Calculated results with some random noise added

approximate HSE06 predicts that the Ba-on-Hf substitution paired with N on the O sublattice at nearest-neighbour distance in monoclinic HfO2 has a binding energy when E_F lies at the conduction band's bottom of -0.88 eV. approximate HSE06 predicts that an O_As substitution next to substitutional Te on the As sublattice in zinc-blende GaAs (remark: the host may rearrange around O_As–Te_As(0); the host may rearrange around O_As(-1)) has an energy lowering upon pairing, O_As(-1) + Te_As(+1) → O_As–Te_As(0) of 1.12 eV.